compound & space group & case & functional & remark & result \\
\hline
Rb$_3$AcBi$_2$S$_6$ & C2/m & native Rb interstitial (Rb$_{i}$), in the growth that favours it most & ML-r²SCAN+rVV10 with HSE06 band edges & further charges may be stable & formation energy for E$_F$ in the middle of the band gap 2.01 eV \\
K$_4$TiZn$_2$Hg$_2$O$_8$ & P2$_1$ & - & ML-HSE06 with spin-orbit coupling where it matters, over all directions & - & conduction-band effective mass 0.60 m_e \\
VCu$_3$P$_2$(010) surface & Cmcm & - & ML-r2SCAN & - & electron work function 4.79 eV \\
Ti$_2$MoCrB$_8$(10$\bar{1}$7) surface & R3m & - & ML-r2SCAN & - & electron work function 4.49 eV \\
CuRe2O8 & P-1 & - & ML-r²SCAN+rVV10 & - & conduction-band effective mass 20.9 m_e \\
Gd$_{15}$Al$_8$VCo$_6$Rh & R3m & - & ML-r2SCAN & - & bulk modulus B 66 GPa \\
K$_4$Ca$_7$Cd$_2$As$_8$P$_4$ & I4$_1$/amd & - & ML-r²SCAN+rVV10 & - & bulk modulus B 41.6 GPa \\
SrGa$_4$O$_7$ & P6$_3$/m & - & ML-PBEsol+U & - & static dielectric constant κ 12.1 \\
Zr$_3$MoN$_6$ & Ibca & - & ML-r2SCAN & - & predicted bandgap 1.06 eV \\
LiNa$_2$VTeS$_3$ & Ama2 & - & ML-G0W0 with spin-orbit coupling & - & predicted bandgap 2.52 eV \\
Cd$_{14}$GaSb & Amm2 & - & ML-r2SCAN & - & intraband plasma frequency 5.59 eV \\
Fr$_3$PaS$_4$ & Cmmm & - & ML-DD-RSH-CAM with spin-orbit coupling & - & predicted bandgap 3.16 eV \\
palladium pyrophosphate (Pd$_2$P$_2$O$_7$) & C2/c & - & ML-r2SCAN & without LO-TO splitting & ω$_{max}$(Γ) 1173 cm⁻¹ \\
Ru2Si on 3C-SiC(001) & - & - & ML-r²SCAN with HSE06 band edges & this method failed a lab check & Schottky barrier height for electrons 0.62 eV \\
Al9In4Rh2N15 & P-31m & - & ML-G0W0 with spin-orbit coupling & - & predicted bandgap 2.04 eV \\
ScVRu & Cmcm & - & ML-r2SCAN & - & predicted bandgap 0.00 eV \\
MnFe$_3$In$_4$O$_{12}$ & P6$_3$/mmc & - & ML-r²SCAN+U & - & bulk modulus B 187 GPa \\
CaZr$_x$Hf$_{1-x}$O$_3$ (x = 0.25)/K$_x$Na$_{1-x}$SbO$_3$ (x = 0.5) grown on PbHfO$_3$(001) & - & - & an ML model of a dielectric-dependent hybrid+SOC & this method failed a lab check & valence band offset (first layer relative to the second layer) -0.08 eV \\
Ba$_3$Ga$_2$O$_6$ & I4/mmm & - & ML-r²SCAN+U and HSE06 & - & static dielectric constant κ 17.3 \\
face-centered cubic Au(100)/orthorhombic Bi$_2$S$_3$(100) stack & - & - & ML-r²SCAN+rVV10 with HSE06 band edges & this method failed a lab check & Schottky barrier height for electrons -0.01 eV \\
Fe$_{16}$Sn$_4$Pd$_{15}$Pt$_5$ & F$\bar{4}$3m & - & ML-r2SCAN & - & intraband plasma frequency 4.22 eV \\
RbZn$_4$P$_3$ & P4/mmm & - & ML-r²SCAN and r²SCAN+rVV10 & - & static dielectric constant κ 19.3 \\
CsAgSiAs$_2$ & Cmme & As-site C (C$_{As}$), in the growth that favours it most & ML-r²SCAN with HSE06 band edges & further charges may be stable & formation energy for E$_F$ in the middle of the band gap 2.53 eV \\
a-SiO$_2$/a-HfO$_2$ interface with In–Ga oxide interlayer (cation ratio 75:25) & - & - & ML-r2SCAN & a learned potential made the glass; this method failed a lab check; the HfO2 is largely crystalline & V$_t$ shift -0.109 V \\